Predictions of a model fitted to DFT for real and hypothetical materials (not calculations).

When amorphous Nb0.9Nd0.1O2.4 on GaN is calculated with ML-r2SCAN with hybrid band edges (remark: a learned potential made the glass; this method failed a lab check; 4f levels left out), the electron barrier is 0.89 eV.